compound & symmetry & functional & bulk resistivity at room temperature [μΩ cm] \\
\hline
Sc2TaBeGa5 & P3m1 & ML-DFT-r2SCAN & 28.2 \\